Estimates, from a fitted model

For each compound: ML-estimated linear thermal expansion coefficient [ppm/°C]; ML-estimated volume per atom [Å^3]
GaNaO8Si3 9.6 12.93
Ni2SiS4 13.4 16.51
Ca4Er0.85Ho0.15B3O10 7.1 12.39
Al2Co0.05Cu0.95 17.0 14.72
Hg3Se2F2 27.4 20.7
Al2CuS4 9.9 17.81
Sr0.5Eu0.5O [Pbcm, No. 57] 14.1 17.10
pyrochlore Gd2Mn2O7 7.7 11.33
EuMg6Te4PS5 11.3 25.5
Sm0.74Y0.26 11.9 32.9
Sr3Mo2N6 11.5 16.29
CoGe0.0466Si2.2834 9.8 13.11
Co3Al2Si6O18 7.3 11.10
Sr6HfO8 11.5 16.63
Al8In3Cu18 18.1 13.77
Ni0.4Zn0.6O 12.1 9.74
NdAsS4 12.4 24.0
Eu2FeH6 16.7 11.12
Na4Zn6Si7O22 9.9 12.58
AgGa5S8 [Fd-3m, No. 227] 9.1 20.6
YBa4B3O10 11.5 15.19
NdCoS3 13.4 18.50
NaTbSe4 19.0 25.1
Cs2BeSnSe4 25.3 33.1
ZrRhF6 25.9 15.19
Na2HBrO 28.1 18.26
MnYCoAg 13.2 17.92
SiGa2O5 7.0 11.00
CuLi6O4 [P63mc] 17.0 8.82
Ca0.99Sr0.01CO3 20.6 11.83
Sb(SeO4)F 17.7 14.51
In6S10Sn 13.3 22.8